formula & space group & theory & bulk modulus B$_0$ [GPa] \\
\hline
TeMg$_6$P & I4/mmm & ML-r²SCAN & 42.2 \\